A fitted model's guesses for possibly hypothetical materials (not simulated directly):

[an ML model of the study of a defect (r2SCAN+rVV10, against HSE06's band edges, with one trapped carrier's self-interaction removed)] Sn5Hg8Mo3Au6Se12S18 in R3m, no. 160, nitrogen-for-sulfur substitution (N_S) (remark: further charges may be stable): ΔH_f of the defect at E_F = E_VBM + E_g/2 in its most favorable growth limit = 3.23 eV